Machine-learning estimates, not calculations

crystal & symmetry & system & theory & migration barrier [eV] \\
\hline
Y2O3 & Ia-3 & S migration by the vacancy mechanism, bixbyite, on O's site, paired with a vacancy of O, charge +2 & surrogate r²SCAN & 1.87 \\
monoclinic zirconium oxide & - & diffusion of interstitial cobalt, doubly positive & ML-r²SCAN & 3.2 \\
bixbyite indium sesquioxide & - & migration of the Li_In–V_In pair, net charge -5 & ML-estimated r²SCAN & 1.56 \\
rutile germanium oxide & - & diffusion of interstitial palladium, doubly positive & estimated r²SCAN & 0.94 \\